Estimates from a network trained on simulations for known or invented materials (not simulated directly).

crystal & symmetry & case & method & remark & result \\
\hline
ZrTi2Ga2 & P4/mbm & - & ML-r2SCAN & - & plasma frequency 2.29 eV \\
AgZn2GaSe4 & I-42m & Li_Zn & ML-r²SCAN with HSE06 band edges & further charges may be stable & transition level above valence band (0/-1) 0.09 eV \\
cubic GaP (110)/rhombohedral Al2O3 (0001) interface & - & - & ML-r²SCAN+rVV10 with HSE06 band edges & - & valence offset (film less substrate) 2.60 eV \\
tetragonal CuGaS2 (101)/rhombohedral RhF3 (10-14) interface & - & - & ML-r²SCAN+rVV10 with HSE06 band edges & - & valence offset (film less substrate) 1.00 eV \\